Tl2PdF4 (C2/m) by ML-r²SCAN, quasi-harmonic to first order -> r2SCAN-calculated average linear thermal expansivity at T = 300 K 25.7 10⁻⁶/K
CaMnGe2O6 (C2/c) by ML-DFT-HSE06 -> clamped-ion dielectric permittivity ε(∞) 3.31
Fe0.48Co0.3B0.22 metallic glass by ML-DFT-r2SCAN (remark: a learned potential made the glass; the modulus is about 15% above a fully relaxed glass's) -> Young's modulus E 183 GPa
Bi (C2/m), dilute As solute by ML-r²SCAN+rVV10 -> dissolution energy from the elemental solute 0.22 eV
TlCsIn2Cl8 (P21/c) by ML-r²SCAN+rVV10 -> effective mass (holes) 6.8 m_0
(211) MgMoB4 surface (Pbam) by ML-DFT-r2SCAN -> work function 4.45 eV
bilayer NbFeTe3 by ML-r²SCAN+rVV10 (remark: this method failed a lab check) -> work of separation W_sep 0.336 J m⁻²
Cu2Be13Te14 (P2221) by ML-DFT-HSE06 -> clamped-ion dielectric permittivity ε(∞) 7.40
V2O5 (Cmcm) by ML-r²SCAN+rVV10 -> shear modulus 32.1 GPa
bilayer HfTeS by ML-r²SCAN+rVV10 (remark: this method failed a lab check) -> work of separation W_sep 0.278 J m⁻²
MoSeS (R3m), S vacancy (V_S) by ML-DFT-HSE06 (remark: further charges may be stable) -> (-1/0) acceptor level above the valence band 0.83 eV
Sr7Hf3TiMn7N16 (I-42m) by ML-DFT-r2SCAN -> shear modulus 61 GPa
(010) Pu3Co surface (Cmcm) by ML-DFT-r2SCAN -> γ_surf 1.03 J m⁻²
amorphous strontium aluminum oxynitride (Al/(Sr+Al) = 0.34, N/(N+O) = 0.18) by ML-DFT-r2SCAN (remark: a learned potential made the glass) -> low-frequency dielectric constant 13.3
monolayer WSi2N4 on TiN(110) by ML-r²SCAN+rVV10 with HSE06 band edges (remark: this method failed a lab check) -> electron barrier height 0.11 eV
CsCdHfF7 (Cmcm), neutral Cd vacancy, Cd-rich by ML-DFT-r2SCAN -> defect formation enthalpy ΔHf 9.35 eV